## GaP0.125As0.875/GaP0.375As0.625 heterojunction, coherently strained to (110)-oriented Ge
ML-HSE06 + spin-orbit coupling results
remark: this method failed a lab check
barrier height for electrons going from GaAs0.875P0.125 to GaAs0.625P0.375: 0.08 eV